Approximate values from a learned model for materials that may not exist (not simulated directly):

| formula | space group | case | functional | remark | result |
|---|---|---|---|---|---|
| SnO$_2$ (101)/Tl (0001) interface | - | - | ML-r²SCAN+rVV10 | this method failed a lab check | ideal work of separation 1.12 J/m^2 |
| Zr4Re2N | Fd-3m | - | ML-r²SCAN, from the Fermi surface | - | mean plasma frequency 2.05 eV |
| Sc$_3$SnN$_2$(10$\bar{1}$2) surface | P6$_3$/mmc, No. 194 | - | ML-r²SCAN+rVV10 | - | E$_{surf}$ 1.75 J/m^2 |
| Li$_2$SrOs$_2$O$_7$(001) surface | I4/mmm, No. 139 | from the bulk band edges | ML-r²SCAN | - | ionization potential (IP) 3.98 eV |